* Mg2Zr17Bi4AsP4 (P-62m, #189): ML-r2SCAN+rVV10 dip position in the reflection spectrum 431 nm
* Sr2Au3Al2 (C2/m, #12): ML-r2SCAN dip position in the reflection spectrum 486 nm
* Zr2Ni9Pd (P4/mbm): ML-r2SCAN dip position in the reflection spectrum 497 nm
* ScTi4Pd5 (P4/mmm, #123): ML-r2SCAN dip position in the reflection spectrum 436 nm
* Au4GaBi2Sb (P2/m, #10): ML-r2SCAN dip position in the reflection spectrum 568 nm
* PdInPt (F-43m, #216): ML-r2SCAN dip position in the reflection spectrum 492 nm
* Y2NiIr2 (Immm, #71): ML-r2SCAN dip position in the reflection spectrum 478 nm
* MnNb (P-1): ML-r2SCAN dip position in the reflection spectrum 434 nm
* Al3Co2Ir (Cmmm, #65): ML-r2SCAN dip position in the reflection spectrum 494 nm
* NdCr2Ge2 (I4/mmm, #139): ML-r2SCAN dip position in the reflection spectrum 460 nm
* Nd2ThInCu2 (Cmmm, #65): ML-r2SCAN dip position in the reflection spectrum 498 nm
* Hf3Ti6Si2C3O4 (P3m1, #156): ML-r2SCAN dip position in the reflection spectrum 459 nm
* AgSi2Te4 (P-42m): ML-r2SCAN+rVV10 dip position in the reflection spectrum 546 nm
* Y2Pt3Cu4 (C2/m, #12): ML-r2SCAN dip position in the reflection spectrum 539 nm
* Ba5PdIr4 (P4/nmm, #129): ML-r2SCAN dip position in the reflection spectrum 496 nm
* Sr2Ni4SiAs3 (P-4m2, #115): ML-r2SCAN dip position in the reflection spectrum 430 nm
* Mn2NiRhC (P4/mmm, #123): ML-r2SCAN dip position in the reflection spectrum 482 nm
* TiHf2Ir2 (I4/mmm, #139): ML-r2SCAN dip position in the reflection spectrum 427 nm
* Y3PS2 (Immm, #71): ML-r2SCAN dip position in the reflection spectrum 539 nm
* In2PdSe2O2 (P-1, #2): ML-r2SCAN+rVV10 dip position in the reflection spectrum 563 nm
* MgCe3Zr4N8 (R-3m, #166): ML-r2SCAN dip position in the reflection spectrum 469 nm
* Sc5RhCu4 (P4/mmm, #123): ML-r2SCAN dip position in the reflection spectrum 451 nm
* SrScRu4 (F-43m, #216): ML-r2SCAN dip position in the reflection spectrum 457 nm
* La2ZnRu (Cmcm): ML-r2SCAN+rVV10 dip position in the reflection spectrum 508 nm
* Cl5Pt2Ba (Cmcm): ML-r2SCAN dip position in the reflection spectrum 472 nm
* Fe2NiTePd9Au (P6/mmm, #191): ML-r2SCAN dip position in the reflection spectrum 552 nm
* NiRh3Al4 (I4/mmm, #139): ML-r2SCAN dip position in the reflection spectrum 468 nm
* Bi2ZnGa4 (R-3m): ML-r2SCAN dip position in the reflection spectrum 541 nm
* Sc4Rh2PdGe (P4/nmm, #129): ML-r2SCAN dip position in the reflection spectrum 460 nm
* MgFe2IrN3 (P63/m, #176): ML-r2SCAN dip position in the reflection spectrum 510 nm
* GaSi2BPd (P-3m1, #164): ML-r2SCAN dip position in the reflection spectrum 542 nm
* AlTi4S8 (I4/mmm, #139): ML-r2SCAN dip position in the reflection spectrum 491 nm